Calculated results with some random noise added

rutile TiO<sub>2</sub> (P4<sub>2</sub>/mnm), interstitial Ag diffusion, charge state +2, unpaired electrons: 1 / approximate r2SCAN (remark: The test that the top is a first-order saddle didn't settle) / migration barrier (along [0 0 1]): 0.53 eV